Estimates for ideal, clean interfaces

Q: What does ML-r2SCAN+rVV10 give for a calcium selenide (100)/RbPrSe2(10-11) junction?
A: The work of separation is 0.31 J/m².

Task: estimate the ML-r2SCAN+rVV10 result for a rhodium monotelluride (10-10)/Nb3Se4(10-10) junction.
Answer: work of separation 1.03 J/m²

Q: What does ML-r2SCAN+rVV10 give for a trinickel silicide (110)/PtSn(10-10) junction?
A: The work of separation is 2.89 J/m².

Q: What does ML-r2SCAN+rVV10 give for titanium(0001) deposited on molybdenum monocarbide (10−11) (tungsten carbide type) (remark: this method has passed no lab check, and failed one on pairs that react)?
A: The work of separation is 4.94 J/m².